Surrogate-model predictions

wurtzite GaN, complex of a C atom at an interstitial site and a Ga_i interstitial by ML-HSE06 -> binding energy with pair and constituents neutral 2.78 eV
Si (space group Fd-3m), Ga migration by the vacancy mechanism, diamond-cubic, on Si's site, paired with a vacancy of Si, charge +1 by surrogate HSE06 -> diffusion barrier 1.51 eV
In2O3 (space group Ia-3), hydrogen migration by the interstitial mechanism, bixbyite, charge +1 by estimated r2SCAN -> diffusion barrier 0.87 eV
theta-Al2O3 (space group C2/m), B substituting for Al adjacent to a single F interstitial by surrogate HSE06 (remark: shallow levels aren't counted) -> depth of the 0/-1 level below the CBM 4.64 eV
4H-SiC (space group P63mc), Se-on-C substitution with B occupying one Si site as its nearest neighbour by ML-estimated HSE06 (remark: shallow levels aren't counted) -> depth of the +1/0 level below the CBM 0.16 eV
AlAs, mobile interstitial Mo in the 0 charge state, zinc-blende by estimated HSE06 -> rate-limiting migration barrier 1.7 eV
zinc-blende GaAs (space group F-43m), nearest-neighbour pair of one In atom in place of a host Ga atom and Si substituting for Ga by ML-HSE06 -> complex binding energy for total charge +1 0.02 eV
w-AlN, complex of a Ti atom occupying an Al site and interstitial Na by surrogate HSE06 -> charge-conserving binding energy for Ti_Al(0) + Na_i(+1) → Ti_Al–Na_i(+1) 0.3 eV
monoclinic HfO2, Ca on Hf's site next to interstitial N by surrogate HSE06 (remark: shallow levels aren't counted) -> transition level below conduction band (+3/+1) 5.14 eV
m-ZrO2, As on O's site next to Ge on Zr's site by estimated HSE06 -> complex binding energy for total charge +5 1.93 eV
wurtzite ZnO, N_O-S_O pair by ML-estimated HSE06 (remark: shallow levels aren't counted) -> thermodynamic charge transition level (+3/+1) from the valence band 0.54 eV
α-quartz SiO2, one Nb atom in place of a host Si atom immediately neighbouring one Li atom in place of a host Si atom by surrogate HSE06 -> energy released by the reaction Li_Si(-3) + Nb_Si(+1) → Li_Si–Nb_Si(-2) 3.57 eV
Si2N2O (space group Cmc21), vacancy-assisted C on N sites (with V_N) in the -2 charge state, orthorhombic by ML-HSE06 -> diffusion barrier 4.54 eV
beta-Ga2O3, complex formed by a vanadium interstitial and a Mg-for-Ga substitution by ML-predicted DFT-HSE06 -> binding energy (positive if they attract) (between neutral defects) 3.85 eV
α-Ge, nearest-neighbour configuration of Se occupying one Ge site and Se at a site normally held by Ge by estimated HSE06 (remark: shallow levels aren't counted) -> position of the +2/+1 level above the VBM 0.46 eV
Hf0.5Zr0.5O2 in hafnia's polar orthorhombic form, with Hf and Zr in alternate (001) planes, nearest-neighbour configuration of an empty Zr lattice site and the F interstitial by ML-predicted HSE06 (remark: shallow levels aren't counted) -> E(-3/-5) − E_VBM 2.53 eV
hexagonal La2O3, Ta_int, q = +3 by surrogate r2SCAN -> energy barrier for diffusion (excluding formation) 1.73 eV
zinc-blende CdTe, Ca on Cd's site next to Ta on Cd's site by ML-predicted HSE06 -> binding energy of the pair in charge state +1 0.06 eV
alpha-quartz GeO2 (space group P3121), Mo on Ge's site next to interstitial Fe by surrogate HSE06 -> fixed-charge binding energy (q = 0) 0.49 eV
c-BAs, Co atom at an interstitial site beside F substituting for As by ML-estimated HSE06 (remark: shallow levels aren't counted) -> energy of the +2/+1 transition above the valence band top 0 eV
tungstenite (WS2) (space group P63/mmc), F at a S site paired with Na substituting for W by ML-estimated HSE06 -> binding energy in the neutral charge state 2.93 eV
h-BN, P_B-Sn_B pair by ML-estimated HSE06 (remark: shallow levels aren't counted) -> +3/+1 ionization level above the VBM 1.46 eV
Y3Al5O12 (space group Ia-3d), mobile interstitial Fe [+2], garnet by surrogate HSE06 -> migration barrier 0.78 eV
ZnSe (space group F-43m), Zr_Zn with a neighbouring V_Zn [-2], zinc-blende by surrogate r2SCAN -> kinetic barrier to long-range diffusion 1.68 eV
bulk 2H-MoS2, Re_Mo-Na_i complex by ML-estimated HSE06 (remark: shallow levels aren't counted) -> +1/0 transition level relative to the CBM (downward) 0.06 eV
diamond, Re_C bound to a nearest-neighbour C vacancy in charge state -2 by estimated r2SCAN -> diffusion barrier 6.91 eV
InGaZnO4 (space group P2/m), nearest-neighbor pair of La in place of one In atom and Be in place of one Zn atom, an ordered alloy by ML-predicted HSE06 -> association energy for Be_Zn(+1) + La_In(0) → Be_Zn–La_In(+1) 0.31 eV
GaP (space group F-43m), Sr_Ga–V_Ga pair with charge -4, zinc-blende by ML-predicted HSE06 -> migration barrier 2.41 eV
SnO2, vacancy-assisted Te on O sites (with V_O) [+2], rutile by ML-r2SCAN -> diffusion barrier 2.73 eV
cubic ZnS, S-on-Zn substitution in the first coordination shell of the Zn vacancy by estimated HSE06 -> neutral binding energy 1.1 eV
rhombohedral LaAlO3, nearest-neighbor pair of a Ta atom occupying a La site and a Ga_Al substitution by ML-HSE06 -> binding energy (positive if they attract) (Ga_Al(0) + Ta_La(+2) → Ga_Al–Ta_La(+2)) 0.16 eV
cubic Sc2O3, first-neighbour pair formed by an empty O lattice site and a single Cl atom replacing O by surrogate HSE06 (remark: shallow levels aren't counted) -> charge transition level (0/-1) below the conduction band minimum 0.38 eV